| Formula | Space group | System | Functional | Remark | Result |
|---|---|---|---|---|---|
| SnSe2 monolayer in contact with TaS2 | - | - | ML-r²SCAN+rVV10 with HSE06 band edges | this method failed a lab check | n-type SBH 0.92 eV |
| amorphous Nb65N35 at 2.397 g/cm³ | - | - | ML-r²SCAN+rVV10 | a learned potential made the glass | energy of formation from the elements -0.71 eV/atom |
| SiO2 | C2221 | Al substituting for Si (Al_{Si}) | ML-DD-RSH-CAM | further charges may be stable | acceptor level (0/-1) above E_v 3.98 eV |
| In0.5Ga0.5P/AlAs0.4375P0.4375Sb0.125 on Ge(110) | - | - | ML-HSE06 + spin-orbit coupling | this method failed a lab check | valence band lineup (In0.5Ga0.5P measured from AlAs0.4375P0.4375Sb0.125) -0.03 eV |